Estimates only: a machine-learned model predicted what each named method would give, and no value below is a calculation or measurement. Some random noise has been added.

Evaluating the pair binding energy (neutral charge states, negative if unbound) for germanium containing Cl substituting for Ge and Cr on the Ge sublattice as nearest neighbours with ML-estimated HSE06 gives 1.90 eV.
According to ML-estimated HSE06, the association energy (energy released on pairing, with all species neutral) for Ni substituting for Ge paired with Ag occupying one Ge site at nearest-neighbour distance in Ge equals 0.6 eV.
In the ML-estimated r2SCAN description of S at an interstitial site at the plane of contact between TaC (rock salt) and Ge(110) (remark: an idealized interface), the interface segregation energy is about -3.09 eV.
Going by ML-estimated r2SCAN+rVV10, the relaxed separation work for the Pt(111)/MgO(110) (rock salt structure) interface after the addition of F at a coverage of 0.85 ML (remark: this method failed a lab check: a work of adhesion's change between two substrates) should be 1.6 J/m2.
In the ML-estimated r2SCAN description of an interstitial Li atom where HfGe meets SiGe(001) (remark: an idealized interface), the dopant segregation energy (best interface site relative to the semiconductor interior, negative if the interface is preferred) is about -0.8 eV.
